Surrogate-model predictions

Within ML-r2SCAN+rVV10, LaSb(100) (Fm-3m) on a Nd(0001) (P63/mmc) substrate is found to have an interface separation energy of 1.44 J m⁻².

YZn(110) (Pm-3m) on an InSe(0001) (P-6m2) substrate was studied in ML-r2SCAN+rVV10 (remark: this method failed a lab check: work of separation), where its interface separation energy equals 1.24 J m⁻².

Within ML-r2SCAN+rVV10, I4/mmm Pt2Si(101) on Fd-3m YNi2(110) is found to have an interface separation energy of 3.92 J m⁻².

Within ML-r2SCAN+rVV10, P63/m Nb3Se4(10-10) on P42/mnm Bi2MgO6(110) (remark: this method failed a lab check: work of separation) is found to have an interface separation energy of 3.87 J m⁻².

ZrRu(100) (Pm-3m) on a HgIn(10-14) (R-3m) substrate was studied in ML-r2SCAN+rVV10, where its interface separation energy equals 3.2 J m⁻².

P212121 BeO2H2(001) on P3121 Te(10-10) was studied in ML-r2SCAN+rVV10, where its interface separation energy equals 0.27 J m⁻².

Within ML-r2SCAN+rVV10, HoHg(110) (Pm-3m) on a Sr3SiO(100) (Pnma) substrate (remark: this method failed a lab check: work of separation) is found to have an interface separation energy of 1.33 J m⁻².

B13C2(01-15) (R-3m) on a GaP(110) (F-43m) substrate was studied in ML-r2SCAN+rVV10 (remark: this method failed a lab check: work of separation), where its interface separation energy equals 2.01 J m⁻².

TiC(100) (Fm-3m) on a MgRh2O4(100) (Fd-3m) substrate was studied in ML-r2SCAN+rVV10 (remark: this method failed a lab check: work of separation), where its interface separation energy equals 2.64 J m⁻².

CoCr2O4(110) (Fd-3m) on a Nd2S3(101) (Pnma) substrate was studied in ML-r2SCAN+rVV10, where its interface separation energy equals 1.3 J m⁻².

Within ML-r2SCAN+rVV10, SrSn2As2(0001) (R-3m) on a Pd(111) (Fm-3m) substrate is found to have an interface separation energy of 2.25 J m⁻².

Within ML-r2SCAN+rVV10, LiF(001) with a V(110) overlayer (remark: this method failed a lab check: a work of adhesion's change between two substrates) is found to have a work of interfacial separation per unit area of 0.34 J m⁻².

Within ML-r2SCAN+rVV10, tetragonal zirconia-type ZrO2(001) with a Mg(0001) overlayer (remark: this method failed a lab check: a work of adhesion's change between two substrates) is found to have a work of interfacial separation per unit area of 0.98 J m⁻².

Within ML-r2SCAN+rVV10, Pbam PbZrO3(001) on Fd-3m Si(100) is found to have an interface separation energy of 1.26 J m⁻².

Within ML-r2SCAN+rVV10, Fm-3m CaO(100) on Fm-3m Tl2PtCl6(110) is found to have an interface separation energy of 0.38 J m⁻².

P6/mmm HfB2(0001) on Fm-3m Th(111) was studied in ML-r2SCAN+rVV10, where its interface separation energy equals 4.56 J m⁻².

TiGa3(101) (I4/mmm) on a TiAl3(101) (I4/mmm) substrate was studied in ML-r2SCAN+rVV10, where its interface separation energy equals 4 J m⁻².

Within ML-r2SCAN+rVV10, Pd7Se2(001) (P21/c) on a SrO(100) (Fm-3m) substrate (remark: this method failed a lab check: work of separation) is found to have an interface separation energy of 0.94 J m⁻².

Within ML-r2SCAN+rVV10, Yb(100) (Fm-3m) on a Ta(110) (Im-3m) substrate is found to have an interface separation energy of 2.37 J m⁻².

Within ML-r2SCAN+rVV10, TiSi2(010) (Cmcm) on a ZnSiN2(010) (Pna21) substrate (remark: this method failed a lab check: work of separation) is found to have an interface separation energy of 3.2 J m⁻².

Within ML-r2SCAN+rVV10, PbTe(100) (Fm-3m) on a GaN(100) (F-43m) substrate is found to have an interface separation energy of 2.06 J m⁻².

CaH2(100) (Pnma) on a Zr3GeO8(001) (I-42m) substrate was studied in ML-r2SCAN+rVV10, where its interface separation energy equals 2.03 J m⁻².

P4/nmm PrOBr(001) on P42/mbc PdSe(001) was studied in ML-r2SCAN+rVV10, where its interface separation energy equals 0.38 J m⁻².

Within ML-r2SCAN+rVV10, CaI2(0001) (P-3m1) on an AgAlTe2(101) (I-42d) substrate is found to have an interface separation energy of 0.17 J m⁻².

Y2SiO5(−111) with a Zn(0001) overlayer was studied in ML-r2SCAN+rVV10 (remark: this method failed a lab check: a work of adhesion's change between two substrates), where its work of interfacial separation per unit area equals 0.75 J m⁻².

R-3m HgIn(11-20) on I41md NbP(001) was studied in ML-r2SCAN+rVV10, where its interface separation energy equals 2.7 J m⁻².

Within ML-r2SCAN+rVV10, Cmcm SrSn(111) on I41/a BaAu2O4(112) (remark: this method failed a lab check: work of separation) is found to have an interface separation energy of 3.37 J m⁻².

Within ML-r2SCAN+rVV10, RuP2(010) (Pnnm) on a Ba5Ta4O15(0001) (P-3m1) substrate is found to have an interface separation energy of 0.39 J m⁻².

Within ML-r2SCAN+rVV10, TiW(100) (Fd-3m) [bcc (100)] on a HfRu(100) (Pm-3m) substrate is found to have an interface separation energy of 6.81 J m⁻².

NiAl(110) (Pm-3m) on a Sr3BiN(110) (Pm-3m) substrate was studied in ML-r2SCAN+rVV10 (remark: this method failed a lab check: work of separation), where its interface separation energy equals 1.01 J m⁻².

Within ML-r2SCAN+rVV10, Ta2Si(112) (I4/mcm) on a BaAl2O4(10-10) (P6322) substrate (remark: this method failed a lab check: work of separation) is found to have an interface separation energy of 2.52 J m⁻².

Li3Sb(100) (Fm-3m) on a SrS(100) (Fm-3m) substrate was studied in ML-r2SCAN+rVV10, where its interface separation energy equals 0.78 J m⁻².